ML estimates for possibly hypothetical materials (not simulated directly).

Q: What does ML-r2SCAN meta-GGA give for Ge2 In1 Si1 in Amm2, No. 38?
A: The reflectance dip wavelength is 556 nm.

Task: estimate the ML-r2SCAN+rVV10 result for Pr2CrN3 in Immm.
Answer: Young's modulus of elasticity 250 GPa

Q: What does ML-r2SCAN+rVV10 give for Ba2 Ge1 Te4 in Ama2, No. 40?
A: The vibrational free energy at 1000 K is -556 meV/atom.

Q: What does ML-r2SCAN meta-GGA give for Y3Ti2Mn4 in C2/m?
A: The modulus of the electron spin polarization P(EF) is 0.3 %.

Task: estimate the ML-r2SCAN+rVV10 result for Ga4SiAs4P3 in Amm2 (at 300 K).
Answer: ω at 90% κph accumulation 111 cm^-1

Q: What does ML-r2SCAN + spin-orbit coupling give for Bi1 In31 O48 in R3, No. 146?
A: The VB spin splitting is 0.15 meV.

Q: What does ML-HSE06 hybrid DFT give for Cl1 O1 Y1 in P4/nmm, No. 129?
A: The optical anisotropy Δn is 0.060.

Q: What does ML-r2SCAN+rVV10 and r2SCAN give for Bi2 Te5 in Cc, No. 9?
A: The elastic stiffness C11 is 46 GPa.